Machine-learning estimates, not calculations

R-3m Sb(0001) on Pnnm CuSe2(010) / estimated r²SCAN+rVV10 / interface separation energy: 0.4 J m⁻²
hexagonal NbSi2(10-10)/fcc Pt(111) interface / estimated r²SCAN+rVV10 / interface separation energy: 4.54 J m⁻²
Ca(111) on TiSi2(010) (C54 structure) / estimated r²SCAN+rVV10 (remark: this method has passed no lab check, and failed one on pairs that react) / work of interfacial separation per unit area: 2.03 J m⁻²
orthorhombic RuAs2(010)/rhombohedral SrCN2(01-12) interface / estimated r²SCAN+rVV10 / interface separation energy: 0.62 J m⁻²
Ca(111) on CoSi2(111) (fluorite structure) / estimated r²SCAN+rVV10 (remark: this method has passed no lab check, and failed one on pairs that react) / work of interfacial separation per unit area: 2.88 J m⁻²
Pd(111) on WSi2(110) (molybdenum disilicide structure) / estimated r²SCAN+rVV10 (remark: this method has passed no lab check, and failed one on pairs that react) / work of interfacial separation per unit area: 4.26 J m⁻²
R-3m TlSbTe2(0001) on Cmcm La3TaO7(110) / estimated r²SCAN+rVV10 / interface separation energy: 0.8 J m⁻²
hexagonal FeSn(0001)/hexagonal Ta5N6(0001) interface / estimated r²SCAN+rVV10 / interface separation energy: 2.74 J m⁻²
orthorhombic V2C(111)/tetragonal PtS(110) interface / estimated r²SCAN+rVV10 (remark: this method failed a lab check: work of separation) / interface separation energy: 3.83 J m⁻²
Fm-3m LuS(100) on Pm-3m HfIr3(100) / estimated r²SCAN+rVV10 / interface separation energy: 3.8 J m⁻²
β-PbF2(111)/cubic GaAs(110) interface / estimated r²SCAN+rVV10 / interface separation energy: 0.61 J m⁻²
hexagonal Cr2AlC(0001)/cubic Cs2PbCl6(111) interface / estimated r²SCAN+rVV10 (remark: this method failed a lab check: work of separation) / interface separation energy: 2.1 J m⁻²
R-3c Ti2O3(01-12) on F-43m GaP(110) / estimated r²SCAN+rVV10 (remark: this method failed a lab check: work of separation) / interface separation energy: 0.78 J m⁻²
Pm-3m YZn(111) on Fm-3m VN(100) / estimated r²SCAN+rVV10 / interface separation energy: 2.05 J m⁻²
cubic MgAu(111)/cubic ScAs(100) interface / estimated r²SCAN+rVV10 / interface separation energy: 1.34 J m⁻²
AlB2-type YbSi2(10-11)/cubic NaBr(100) interface / estimated r²SCAN+rVV10 (remark: this method failed a lab check: work of separation) / interface separation energy: 0.35 J m⁻²
rhenium trioxide-type ReO3(110)–Cu(111) interface / estimated r²SCAN+rVV10 (remark: this method has passed no lab check, and failed one on pairs that react) / work of interfacial separation per unit area: 0.88 J m⁻²
R-3m Ti5Al2C3(0001) on Cmcm FeAl6(001) / estimated r²SCAN+rVV10 / interface separation energy: 3.57 J m⁻²
P-6m2 ZrTe(10-10) on I41/a SrMoO4(001) / estimated r²SCAN+rVV10 (remark: this method failed a lab check: work of separation) / interface separation energy: 0.43 J m⁻²
stannite Cu2CdSnTe4(001)/orthorhombic Ba5Sb4(201) interface / estimated r²SCAN+rVV10 / interface separation energy: 0.96 J m⁻²
CaCu5-type YCo5(10-10)/fcc Pt(100) interface / estimated r²SCAN+rVV10 / interface separation energy: 4.38 J m⁻²
cubic ScAl3(111)/fcc Pt(111) interface / estimated r²SCAN+rVV10 / interface separation energy: 4.7 J m⁻²
tetragonal TaP(001)/cubic ScAs(100) interface / estimated r²SCAN+rVV10 / interface separation energy: 2.71 J m⁻²
monoclinic Al2Ge2O7(11-1)/pyroxene-type BiGaO3(100) interface / estimated r²SCAN+rVV10 / interface separation energy: 1.25 J m⁻²
α-W(100)/hexagonal Tm(10-10) interface / estimated r²SCAN+rVV10 / interface separation energy: 3.86 J m⁻²
hexagonal Tb(0001)/cubic KBr(100) interface / estimated r²SCAN+rVV10 (remark: this method failed a lab check: work of separation) / interface separation energy: 0.3 J m⁻²
SiC(111)B (F-43m)/trigonal SrMg2N2(0001) interface / estimated r²SCAN+rVV10 / interface separation energy: 2.75 J m⁻²
Pnma Ru2Si(010) on P4/mmm FeNi(001) / estimated r²SCAN+rVV10 / interface separation energy: 4.65 J m⁻²
cubic ScPd3(100)/rhombohedral RbYS2(11-20) interface / estimated r²SCAN+rVV10 (remark: this method failed a lab check: work of separation) / interface separation energy: 1.24 J m⁻²
rock salt-type TiN(001)–Al(111) interface / estimated r²SCAN+rVV10 (remark: this method has passed no lab check, and failed one on pairs that react) / work of interfacial separation per unit area: 1.32 J m⁻²
tetragonal CoPt(100)/orthorhombic Bi2SiO5(100) interface / estimated r²SCAN+rVV10 (remark: this method failed a lab check: work of separation) / interface separation energy: 2.13 J m⁻²
cubic Ba3SnO(100)/cubic Li2Te(111) interface / estimated r²SCAN+rVV10 (remark: this method failed a lab check: work of separation) / interface separation energy: 0.87 J m⁻²